Crystal  Space group  Case  Method  Conduction-band effective mass [m_e]
Ag₂O₆TeZn₂  C2/m, no. 12  -  ML-r²SCAN  0.41
HfKNaTe₃  P1̄, no. 2  -  ML-r2SCAN+rVV10  0.93
Si₃H₃₅C₁₈N₇O₁₇  Pnma, no. 62  -  ML-r2SCAN+rVV10  11.5
Li₃S₄Sb  C2/m, no. 12  -  ML-r2SCAN+rVV10, without spin-orbit coupling, over all directions  0.71
Cl₄Cs₂F₂V  C2/m, no. 12  -  ML-r2SCAN+U+rVV10  29
BaZnNpO5  C2/c  -  ML-r2SCAN+U  3.7
Al₃As₂InO₁₂Sn  P6̄2c, no. 190  -  ML-r²SCAN  0.63
CaF₅La  C2/c, no. 15  -  ML-r²SCAN  30
N₃TaZr  Ibca, no. 73  -  ML-r²SCAN  0.52
Li₃Np₂PuS₆  P4₁, no. 76  -  ML-r²SCAN  10.7
O₁₂Pu₃Rb₂Ta  C2/m, no. 12  -  ML-r2SCAN+U  3.8
LaMn₂O₁₀SbTi  R3̄, no. 148  -  ML-r2SCAN+rVV10, without spin-orbit coupling, over all directions  5.3
OSb₂Sr₂Zn₂  P6₃/mmc, no. 194  -  ML-r²SCAN  0.28
AgF₆MoTl₂  Fm3̄m, no. 225  -  ML-r2SCAN+U  0.48
C₅H₅N₅O₂  P1̄, no. 2  -  ML-r2SCAN+U  6.8
Hf3OSe5  P21/m  carriers: electrons  ML-HSE06 with spin-orbit coupling where it matters, over all directions  0.63
HgInAlTe4  Pnn2  -  ML-r2SCAN+rVV10  0.212
BeCo₂Se₄  Fd3̄m, no. 227  -  ML-r²SCAN  0.75
CdF₉Fr₃Mg₂  P3̄m1, no. 164  -  ML-r²SCAN  0.47
AgGa₂LiS₄  Pmn2₁, no. 31  -  ML-r²SCAN  0.262
KNa2Mg3Al3Cl18  F-43m  -  ML-r2SCAN+rVV10  0.46
Br₃ClGe₁₀H₁₄O₂  Cc, no. 9  -  ML-r2SCAN+rVV10  1.86
Ba₄O₇Y₂  P2₁/c, no. 14  -  ML-r²SCAN  0.81
F₂IMgRb  Cmcm, no. 63  -  ML-r2SCAN+rVV10  0.39
CaKO₅Re  Cmcm, no. 63  -  ML-r²SCAN  2.20
C₃H₅F₅O₂S  P2₁/c, no. 14  -  ML-r2SCAN+rVV10  4.0
CaGa2O4  Cccm  -  ML-r2SCAN+rVV10  0.37
BaLiWF7  R3m  -  ML-r2SCAN+U  22.5
MoO₂₄P₁₄  P1, no. 1  -  ML-r²SCAN  16.8
F₂Ge₂LiO₈Pr₃  C2/c, no. 15  -  ML-r²SCAN  0.61
AsRbS₇Si₂  Immm, no. 71  -  ML-r2SCAN+rVV10  1.34
AgP₂Rb₅  P6₃/mmc, no. 194  -  ML-r2SCAN+rVV10  0.269